ML estimates for known or invented materials (not first-principles results)

At the ML-r2SCAN+U level, Ba10Ca4MnMo5O30 [I4/m] (remark: without LO-TO splitting) shows a highest-frequency Γ mode without LO–TO splitting of 812 cm⁻¹. At the ML-r2SCAN level, HfIr4Ru4Pt4Au3 [R-3m] (remark: without LO-TO splitting) shows a highest-frequency Γ mode without LO–TO splitting of 235 cm⁻¹. At the ML-r2SCAN+rVV10 level, In2TeSe2 [Cc, #9] (remark: without LO-TO splitting) shows a highest-frequency Γ mode without LO–TO splitting of 221 cm⁻¹. According to ML-r2SCAN, Ge(SO3)2 [Pa-3] (remark: without LO-TO splitting) has a highest-frequency Γ mode without LO–TO splitting of 1085 cm⁻¹. According to ML-r2SCAN+rVV10, SrMgAsBr [R-3m, #166] (remark: without LO-TO splitting) has a highest-frequency Γ mode without LO–TO splitting of 279 cm⁻¹. At the ML-r2SCAN level, Ba3Ru(CN)3 [Pmm2] (remark: without LO-TO splitting) shows a highest-frequency Γ mode without LO–TO splitting of 2002 cm⁻¹. At the ML-r2SCAN level, Zr5Pt4Mn [P4/m] (remark: without LO-TO splitting) shows a highest-frequency Γ mode without LO–TO splitting of 215 cm⁻¹. At the ML-r2SCAN level, calcium scandate [Pnma, #62] (remark: without LO-TO splitting) shows a highest-frequency Γ mode without LO–TO splitting of 684 cm⁻¹.